monoclinic La9Al12Fe2Ni6 [P2/m, #10] was studied in ML-r2SCAN meta-GGA, where its bulk modulus equals 70 GPa.
Within ML-r2SCAN meta-GGA, HfV6Ge6 [P6/mmm] is found to have a bulk modulus of 170 GPa.
cubic Ba2NdIrO6 [Fm-3m, #225] was studied in ML-r2SCAN meta-GGA, where its bulk modulus equals 146 GPa.
trigonal WIr8C [P3m1, #156] was studied in ML-r2SCAN meta-GGA, where its bulk modulus equals 361 GPa.
orthorhombic Ti4ZnFeAu [Pmmm, #47] was studied in ML-r2SCAN+rVV10, where its bulk modulus equals 133 GPa.
Within ML-r2SCAN meta-GGA, rhombohedral Ta4GeC3 [R-3m, #166] is found to have a bulk modulus of 264 GPa.
tetragonal ScZrAuZn [P4mm, #99] was studied in ML-r2SCAN meta-GGA, where its bulk modulus equals 109 GPa.
tetragonal Sr2La3YO8 [P41212, #92] was studied in ML-r2SCAN+U, where its bulk modulus equals 105 GPa.
Within ML-r2SCAN+rVV10, triclinic Na4CrO5 [P-1, #2] is found to have a bulk modulus of 54 GPa.
orthorhombic Li3Al [Pnma, #62] was studied in ML-r2SCAN meta-GGA, where its bulk modulus equals 22.7 GPa.
rhombohedral HfZr3IrW [R-3m, #166] was studied in ML-r2SCAN meta-GGA, where its bulk modulus equals 151 GPa.
orthorhombic CsZnPdF5 [Imma, #74] was studied in ML-r2SCAN meta-GGA, where its bulk modulus equals 51.2 GPa.
cubic Mg2Ga11 [Pm-3, #200] was studied in ML-r2SCAN+rVV10, where its bulk modulus equals 61 GPa.
Within ML-r2SCAN meta-GGA, triclinic Hf3TaNiAs3N [P-1, #2] is found to have a bulk modulus of 165 GPa.
Within ML-r2SCAN+rVV10, hexagonal Rh3MnAlSe7 [P63, #173] is found to have a bulk modulus of 82 GPa.
Within ML-r2SCAN meta-GGA, trigonal Sr3HfTaSnB8Mn [P3m1, #156] is found to have a bulk modulus of 107 GPa.